ML estimates for materials that may not exist (not simulated directly):

Compound, Method, Ideal work of separation (unrelaxed) [J m-2]
Cu(111) contact to monolayer PdSe2, ML-r2SCAN+rVV10, 1.87
monolayer Bi2Te3 on RuAl(110), ML-r2SCAN+rVV10, 2.33
Ni(111) contact to monolayer GaSe, ML-r2SCAN+rVV10, 0.93
Pb(100) contact to monolayer PtTe2, ML-r2SCAN+rVV10, 0.49